All values below are estimates from a machine-learned model of what the named method would give, not calculations or measurements. Some random noise has been added.

The predicted binding energy (cost of moving the two defects far apart, all species neutral) for WS2 (P63/mmc) containing Mg occupying one W site and one Be atom in place of a host W atom as nearest neighbours, using ML-predicted HSE06, is about 0.9 eV.
Applied to the nearest-neighbour pair of Cl at an interstitial site and Ru at an interstitial site in bulk 2H-WSe2, ML-predicted HSE06 gives the defect-pair binding energy (all species neutral, positive for attraction) as 1.4 eV.
For the defect-pair binding energy of a vacancy left by a missing Zn atom next to N at a site normally held by Se in zinc-blende ZnSe (remark: all defects neutral), ML-predicted HSE06 yields 0.33 eV.
For a single Co atom replacing Cd paired with Li substituting for Cd at nearest-neighbour distance in CdTe (F-43m), ML-predicted HSE06 gives the pair binding energy (neutral charge states, negative if unbound) as about 1.1 eV.
The ML-predicted HSE06 data give the neutral binding energy (referenced to the two isolated neutral defects, positive if pairing is favoured) for the first-neighbour pair formed by a single Si atom replacing Al and an extra Mo atom between lattice sites in θ-Al2O3 as 0.4 eV.
The table lists the ML-predicted HSE06 neutral binding energy (referenced to the two isolated neutral defects, positive if pairing is favoured) for a single Na interstitial in the first coordination shell of the Ta interstitial in cubic BN as 3.8 eV.
The value we adopt for the ML-predicted HSE06 pair binding energy (neutral charge states, negative if unbound) of a pair of adjacent defects in ZnTe (F-43m) comprising the C-on-Te substitution and an interstitial Cl atom is about 1.7 eV.
What does ML-predicted HSE06 give for the pair binding energy (energy of the isolated neutral defects minus that of the neutral pair) of a pair of adjacent defects in Y2O3 (Ia-3) comprising an interstitial Ta atom and an extra Sc atom between lattice sites? 0.5 eV.
The entry for a defect pair in monolayer WS2 with Sb substituting for S next to an extra O atom on the monolayer records the ML-predicted HSE06 neutral-pair binding energy (positive when the pair is more stable than its separate neutral parts) as 0.7 eV.
The predicted pairwise binding energy for a defect pair in crystalline InGaZnO4, with Ga and Zn ordered in rows with substitutional Cd on the In site next to Au at an interstitial site (remark: all defects neutral), using ML-predicted HSE06, is about 1.47 eV.
ML-predicted HSE06 predicts the defect binding energy (pair and separate parts all uncharged, positive means bound) for an extra N atom between lattice sites immediately neighbouring a vacant Si site in Si3N4 (P63/m) to be 5.6 eV.
ML-predicted HSE06 predicts the neutral complex binding energy for the nearest-neighbour pair of interstitial Hf and one Ti atom in an interstitial position in zinc-blende ZnTe to be about 0.8 eV.
For a single Al atom replacing Hf in the first coordination shell of the V_Hf defect in Hf0.5Zr0.5O2 in hafnia's polar orthorhombic form, with Hf and Zr in alternate (001) planes, the complex binding energy (sum of the two neutral formation energies minus that of the neutral pair) expected from ML-predicted HSE06 is 0.5 eV.
For zircon, ZrSiO4 containing substitutional Bi on the O site and F occupying one O site as nearest neighbours, ML-predicted HSE06 gives the neutral binding energy (referenced to the two isolated neutral defects, positive if pairing is favoured) as 2.38 eV.
